| formula | symmetry | system | method | remark | result |
|---|---|---|---|---|---|
| junction between Cd₀.₉₃₇₅Mg₀.₀₆₂₅Te and Hg₀.₅₆₂₅Cd₀.₄₃₇₅Te on a (001) CdTe substrate | - | - | ML-HSE06 + spin-orbit coupling | this method failed a lab check | electron barrier from the first layer into the second -0.7 eV |
| Sr₂CaGe₂N₂ | P2₁/m, No. 11 | - | ML-PBEsol | - | resistivity at 300 K 32 μΩ cm |
| junction between Al₀.₅Ga₀.₅N and In₀.₀₆₂₅Al₀.₁₈₇₅Ga₀.₇₅N on a (0001) AlN substrate | - | - | ML-HSE06 + spin-orbit coupling | this method failed a lab check | hole barrier from the first layer into the second -0.4 eV |
| In₂Bi₂Te₇As₂Se₂ | P1̄, No. 2 | Teᵢ diffusion, path: the easiest | ML-r2SCAN+rVV10 on a learned potential's paths | - | migration barrier 0.4 eV |
| glassy Sb₂₇Se₄₀S₃₃ | - | - | ML-r2SCAN | a learned potential made the glass | static dielectric constant 18 |
| Bi₂MgPbO₆ | P2₁/c, No. 14 | - | ML-r2SCAN | - | electronic permittivity by r2SCAN 6.1 |
| PrSiO | R3̄m, No. 166 | - | ML-r2SCAN+rVV10 | - | bulk modulus 106 GPa |
| Ru impurity in Rh at T = 700 K | - | - | ML-r2SCAN | - | free energy of segregation to grain boundaries -0.1 eV |
| KTlAl2As4S10 | P1 | - | ML-HSEsol | - | static dielectric constant 12 |
| Tb₂O₂Te(103) (I4/mmm)/SiO₂(100) (P4₁2₁2) interface | - | - | ML-r2SCAN+rVV10 with HSE06 band edges | 4f levels left out | valence offset (film less substrate) 3.9 eV |
| γ-Ca₂GeO₄ | - | As_Ge center | ML-HSE06 | further charges may be stable | transition level above valence band (0/-1) 4.3 eV |
| Ti₃NbMo | C2/m, No. 12 | - | ML-PBEsol | - | shear modulus 42 GPa |